Formula; Symmetry; System; Method; Remark; Result
Th5AsSe4; I4/mmm, no. 139; (001)-oriented surface; ML-RPBE; -; Ead of N using RPBE -0.69 eV
HgPb3TeN; P2_1/m, no. 11; (20-1)-oriented surface; ML-r2SCAN+rVV10; -; work function Φ 4.01 eV
BeO(10-10)/LaYO3(001) heterostructure, lattice match 2; -; -; ML-r2SCAN+rVV10 with HSE06 band edges; -; valence-band edge of the film above that of the substrate -1.09 eV
TaC(100)/CaF2(111) interface; -; -; ML-r2SCAN+rVV10 with HSE06 band edges; this method failed a lab check; n-type Schottky barrier 2.47 eV
Al2Si2O7; P2_1/c, no. 14; hydrogen interstitial (H_{i}); an ML model of the study of a defect (r2SCAN, against HSE06's band edges); further charges may be stable; defect formation energy E_f (EF at midgap, most favorable chemical potentials) 1.42 eV
Mg7Zn2Ni7Pd6; P4/mmm, no. 123; -; ML-DFT (r2SCAN); -; plasma frequency 4.45 eV
Zr2FSi2; P4/mbm, no. 127; (100)-oriented surface; ML-DFT (r2SCAN); -; work function Φ 3.87 eV
Ta8GeMo7Rh; Pm-3m, no. 221; (211)-oriented surface; ML-DFT (r2SCAN); -; surface energy σ 3.01 J/m2
ThCa2; Cmcm, no. 63; (041)-oriented surface; ML-r2SCAN+rVV10; -; surface energy σ 0.77 J/m2
GdYH2O2; I-42d; -; ML-DFT (r2SCAN); -; incompressibility 127 GPa
YbPtSn; P-62m, no. 189; -; ML-hybrid DFT (HSE06); -; predicted band gap Eg 0.00 eV
Al0.4375Ga0.5625Sb/CdTe on GaSb(001); -; -; ML-HSE06 with spin–orbit coupling; this method failed a lab check; valence-band edge of the first layer above that of the second layer 0.38 eV
K3LiCr2O8; P-3m1; -; ML-DFT (r2SCAN); -; effective hole mass 4.7 m_0
Nb3Pt(111)/NiZn2As2(0001) (P-3m1) interface; -; -; ML-r2SCAN+rVV10 with HSE06 band edges; this method failed a lab check; n-type Schottky barrier 0.45 eV
Y0.5Bi0.5Al0.25In0.75O3/KNbO3 on SrTiO3(001); -; -; an ML model of a dielectric-dependent hybrid with spin–orbit coupling; this method failed a lab check; conduction-band edge of the second layer above that of the first layer -2.06 eV
PuPtH3; Cmcm, no. 63; (110)-oriented surface; ML-DFT (r2SCAN); -; work function Φ 3.51 eV
ScPaGe2O8; I-4m2, no. 119; -; ML-DFT (r2SCAN); -; electron effective mass m* 24.7 m_0
amorphous Nb0.97K0.03O2.44; -; -; ML-DFT (r2SCAN); a learned potential made the glass; ε(0) 24.2
CuPd(110)/MgWO4(010) (wolframite type) interface; -; -; ML-r2SCAN+rVV10 with HSE06 band edges; -; n-type Schottky barrier 1.14 eV
ordered Ba0.8Sr0.2TiO3; P4/mmm, no. 123; -; ML-hybrid DFT (HSE06); -; high-frequency dielectric constant ε∞ 5.32
BaLaInO4; P2_1/c, no. 14; -; ML-GW (G0W0 from r2SCAN); -; predicted band gap Eg 4.77 eV
Co2PdPtSn2; P4mm, no. 99; -; ML-DFT (r2SCAN); -; incompressibility 141 GPa
pyrochlore Ca2Nb2O7; -; (100)-oriented surface, from the bulk band edges; ML-hybrid DFT (HSE06); -; ionization potential (IP) 6.06 eV
YScTe2Se2; P2_1/c, no. 14; -; ML-DFT (r2SCAN); -; directionally averaged lattice thermal conductivity κl at 300 K for a monoisotopic composition (Peierls–Boltzmann equation, r2SCAN) 0.84 W m-1 K-1